Values estimated by a neural network.

formula & symmetry & functional & formation energy [eV per atom] \\
\hline
Cu₆InZn₄Mg₇ & P-3m1, trigonal & ML-r2SCAN & -0.09 \\